Formula & Symmetry & Functional & Lead of parallel spins over the best other order [meV per magnetic atom] \\
\hline
cubic AlTiCu$_2$ & Fm$\bar{3}$m & ML-DFT-r2SCAN & 1 \\